Estimated by a model fitted to DFT

| Crystal | Theory | Remark | Ideal work of separation [J/m2] |
|---|---|---|---|
| LaRh₂(100) with a NdHg(100) overlayer | ML-estimated r²SCAN+rVV10 | - | 3.52 |
| K(110) deposited on NiSi₂(110) | ML-estimated r²SCAN+rVV10 | this method has passed no lab check, and failed one on pairs that react | 1.15 |
| C2/m Ni3Sn4(20-1) on P4/mbm Ta3B2(110) | ML-estimated r²SCAN+rVV10 | - | 3.56 |
| Sn(110) with a NdGa₂(0001) overlayer | ML-estimated r²SCAN+rVV10 | - | 2.09 |
| ZrS₃(001) with a Fe(110) overlayer | ML-estimated r²SCAN+rVV10 | this method failed a lab check: work of separation | 2.34 |
| RbSmSe₂(0001) with a cubic GeTe(111) overlayer | ML-estimated r²SCAN+rVV10 | - | 0.47 |
| Na(110) on LiGaO2(010) (β-NaFeO2 structure) | ML-estimated r²SCAN+rVV10 | this method failed a lab check: a work of adhesion's change between two substrates | 0.93 |
| zinc-blende BN(110) with a SrSn(010) overlayer | ML-estimated r²SCAN+rVV10 | this method failed a lab check: work of separation | 0.88 |
| NdGa₂(0001) with an YH₂(110) overlayer | ML-estimated r²SCAN+rVV10 | - | 1.87 |
| Ta₂B(001) with a Ru(0001) overlayer | ML-estimated r²SCAN+rVV10 | - | 5.73 |
| P3121 IrGe4(10-11) on I4/mmm Ba2PbO4(001) | ML-estimated r²SCAN+rVV10 | this method failed a lab check: work of separation | 1.36 |
| I4/mcm CuAl2(101) on I4/m Hf5Te4(100) | ML-estimated r²SCAN+rVV10 | - | 1.05 |
| C2/m Ca3V2O8(201) on Fmmm Rb2P3(111) | ML-estimated r²SCAN+rVV10 | - | 0.58 |
| GeSb₂Te₄(0001) with a MgPd(100) overlayer | ML-estimated r²SCAN+rVV10 | this method failed a lab check: work of separation | 1.34 |
| HfMo₂(100) with a HoS(100) overlayer | ML-estimated r²SCAN+rVV10 | - | 2.54 |
| Im-3m Na(100) on Fm-3m LiI(100) | ML-estimated r²SCAN+rVV10 | this method failed a lab check: work of separation | 0.28 |